Machine-learning estimates, not calculations

{"compound": "wurtzite GaN", "system": "Si atom occupying a N site beside Be substituting for Ga", "method": "estimated HSE06", "binding energy evaluated at mid-gap [eV]": 0.76}
{"compound": "theta-Al2O3", "space_group": "C2/m", "system": "Zn on Al's site next to a vacancy of Al", "method": "ML-estimated HSE06", "remark": "shallow levels aren't counted", "ε(-1/-2) above the valence band maximum [eV]": 1.61}
{"compound": "monoclinic hafnium oxide", "system": "complex of a tungsten atom occupying a hafnium lattice site and the vanadium interstitial", "method": "ML-HSE06", "remark": "shallow levels aren't counted", "ε(3+/4+) − E_v [eV]": 2.18}
{"compound": "4H-SiC", "space_group": "P63mc", "system": "Sn on the Si sublattice adjacent to Cl at an interstitial site", "method": "ML-estimated HSE06", "pair binding energy for a Fermi level at mid-gap [eV]": -0.07}